# Predictions of a model fitted to DFT (not first-principles results)

ML-r2SCAN predicts that tetragonal NpCu<sub>2</sub>Ge<sub>2</sub> (I4/mmm) has a 33 component of the elastic stiffness tensor in Voigt notation of 175 GPa.
ML-r2SCAN gives Y2NbO2 (C2/c) a width of the hyperbolic region of 0.132 eV.